Estimates for ideal, clean interfaces

We ran ML-predicted r2SCAN+rVV10 on I4/mmm NbGa3(001) on P-6m2 TaN(11-20) and found that its work per unit area to separate the interface into two free surfaces is 3.42 J m⁻².